Estimates, from a fitted model

Columns: ML-estimated maximum zone-centre phonon frequency [cm^-1]; ML-estimated enthalpy of formation ΔH_f [eV atom⁻¹]; ML-estimated atomic volume [Å³]; ML-estimated melting point [K]; ML-estimated isotropic shear modulus [GPa]
ScV4Co2I3O21: 933 -1.8 13.41 1066 30.7
Sr2Al3GaAg2Sb6: 304 -0.49 27.3 1138 23.0
Rb2KMn(GaBr)6: 274 -1.1 30.1 735 9.6
GdCuSi2: 389 -0.62 17.24 1546 64
Ca0.98Eu0.02B6: 1309 -0.45 10.22 2523 87
CsFeI3: 199 -1.0 38.9 805 6.2
CrAg(AsSe3)2: 314 -0.28 23.4 855 15.7
LiGdW2O8: 919 -2.7 12.32 1507 42.2
rhombohedral TmAl3Bi4O12 (R32): 806 -2.4 13.01 1479 52
Nd7TaW2Br6O16: 769 -3.0 16.35 1743 43.1
rhombohedral C2CaF2O6Pb2 (R-3m): 1386 -2.1 13.13 1147 29.3
Pr0.132La1.068Sr2.7RuO7.31: 740 -2.8 14.49 2047 52
KTlBr3: 169 -1.2 35.6 593 5.8
Ca0.47Cu0.53B2: 952 -0.31 10.34 1852 106
orthorhombic Y2AgAl3 (Fddd): 332 -0.51 20.6 1502 54
NbNi2: 248 -0.23 13.07 1704 78
Ag0.5C2Mn0.5Na: 1642 0.19 16.13 998 21.6
Eu2Si2O7: 979 -3.4 12.97 1901 54
Mn2Si2Ge3: 393 -0.13 14.48 1088 70
SmRuO3: 621 -2.5 11.85 1936 66
K2NaIn0.98La0.02F6: 532 -3.0 15.68 1327 22.1
TlGaCl4: 367 -1.3 29.6 512 6.4
tetragonal CaFe2Si1.8Ge0.2 (I4/mmm): 409 -0.43 15.92 1503 61
RbSi7.96Ge0.04: 507 -0.07 20.0 1256 51
Ti2VO: 513 -1.5 12.63 1976 82
Hg0.91Cd0.09Te: 150 -0.19 33.5 901 14.4
CaMg0.9Fe0.1SiO4: 965 -3.3 12.44 1842 50
orthorhombic Sr2ZnP2 (Cmc21): 292 -1.0 25.4 1536 31.6
Cs2PtB2: 1182 -0.17 27.5 1077 13.5
ErBrO4: 806 -1.5 14.68 1068 29.0
NbCu2As2P20: 552 -0.18 19.58 932 34.9